bilayer TaSI; ML-r²SCAN+rVV10 (remark: this method failed a lab check); ideal work of separation 0.303 J/m²
CoAl(110) on CaO(001) (rock salt structure); ML-r²SCAN+rVV10 with HSE06 band edges; φ_Bn 2.87 eV
Ba2Lu2Se5 in Cmc21; an ML model of an optimally tuned hybrid with spin-orbit coupling; predicted bandgap energy 2.63 eV
SrMgV6Pd3O20 in P1; ML-PBEsol+U; static dielectric constant ε_0 10.2
rhombohedral Th3N4(0001)/orthorhombic Ag2SO4(001); ML-r²SCAN+rVV10 with HSE06 band edges; valence band offset of Th3N4 with respect to Ag2SO4 1.82 eV
NiCo2F6 in P42/mnm; ML-r²SCAN+U (remark: without LO-TO splitting); ω_max(Γ) 528 cm^-1
Co4Ge2C(100) surface in Pmma; ML-r2SCAN; r2SCAN-calculated hydrogen adsorption energy ΔE_H -0.41 eV
Mg28Mn3In7P7Se30S in P1; ML-r²SCAN and r²SCAN+rVV10; high-frequency dielectric constant ε_∞ 5.16
Pt5Ag3 in C2/m; ML-r2SCAN; room-temperature resistivity 14.2 micro-ohm cm
amorphous Hf70Zr19Al11 oxide; ML-r²SCAN+rVV10 (remark: a learned potential made the glass); Young's modulus (Y) 150 GPa
Mg21O20 in Pmmm; ML-HSE06; predicted bandgap energy 0.00 eV
Pd3Pb in I-4m2, (001) surface; ML-r²SCAN+rVV10; surface energy per unit area 1.53 J/m²
W3B5 in P-62m; ML-r2SCAN (remark: without LO-TO splitting); ω_max(Γ) 849 cm^-1
Ta6C in C2/m; ML-PBEsol; ΔE_f -0.24 eV/atom
Ca3As2 in P-3m1; ML-r²SCAN+rVV10; ΔE_f -1.33 eV/atom
a-Si19La15.1Ti1.8O64.2; ML-r2SCAN (remark: a learned potential made the glass); formation energy -3.31 eV/atom